# Output of a DFT surrogate for possibly hypothetical materials

ML-r2SCAN+rVV10 run on a-Zr–Ti–Pb–O (22.2 at.% Zr, 7.4 at.% Ti, 5.6 at.% Pb and 64.8 at.% O) (remark: a learned potential made the glass) finished: density = 5.72 g/cm³
ML-r2SCAN+rVV10 run on phosphorene monolayer contacted by Mo(111) finished: Wad (unrelaxed) = 5.60 J m-2
ML-r2SCAN+rVV10 run on monoclinic Zn4Cd2Se8O (space group C2/m) finished: predicted band gap Eg = 0.80 eV
an ML model of a dielectric-dependent hybrid with spin–orbit coupling run on β-(AlxGa1−x)2O3 (x = 0.375)/β-(AlxIn1−x)2O3 (x = 0.75) heterojunction, coherently strained to (001)-oriented β-Ga2O3 (remark: this method failed a lab check) finished: VBO (β-Al0.75Ga1.25O3 − β-Al1.5In0.5O3) = 0.21 eV
ML-r²SCAN run on orthorhombic Cs2SnAs2(120) slab (space group Ibam) finished: CH3 adsorption energy (r2SCAN) = 1.25 eV
ML-r²SCAN run on cubic NiAu7 (space group Fm-3m) finished: predicted band gap Eg = 0.00 eV
ML-RPBE run on hexagonal MgMn3Fe3P4(20-21) slab (space group P-6m2) finished: DFT (RPBE) adsorption energy for O* = -0.93 eV
ML-r2SCAN+rVV10 run on Fm-3m YSe(100) on P-3m1 Ag2BaS2(0001) (remark: this method failed a lab check) finished: work of separation = 1.13 J m-2
ML-r2SCAN+rVV10 with HSE06 band edges run on arsenene monolayer contacted by V(110) (remark: this method failed a lab check) finished: n-type Schottky barrier height = 0.92 eV
ML-r²SCAN run on NbFe2Si2Mo7W6 (space group P21) finished: bulk modulus B0 = 273 GPa
an ML model of a dielectric-dependent hybrid with spin–orbit coupling run on β-(AlxGa1−x)2O3 (x = 0.375)/β-(AlxGa1−x)2O3 (x = 0.625) heterojunction, coherently strained to (010)-oriented β-Al0.75In0.25GaO3 (remark: this method failed a lab check) finished: VBO (β-Al0.75Ga1.25O3 − β-Al1.25Ga0.75O3) = 0.09 eV
ML-r²SCAN run on Na3Li(CN2)2 (space group R-3), (02-21) surface finished: E_surf = 0.44 J m-2
ML-r²SCAN run on amorphous SiO2/HfO2 stack with an oxide layer whose cations are 50% terbium and 50% zirconium (remark: a learned potential made the glass; this method failed a lab check; the HfO2 is largely crystalline) finished: change in threshold voltage = -0.247 V
ML-r2SCAN with HSE06 band edges run on HfAl3/GaAs(001) interface (remark: this method failed a lab check) finished: n-type Schottky barrier height = 0.45 eV
an ML model of the study of adsorption in HSE06 (starting from r2SCAN's structures) run on Bi6Ti3TeO18 (space group P1), (01-1) surface finished: adsorption energy E_ads of CO calculated with the HSE06 hybrid functional = -0.41 eV
ML-HSE06 run on orthorhombic Be4SnIrO8 (space group Pnma) finished: predicted band gap Eg = 1.82 eV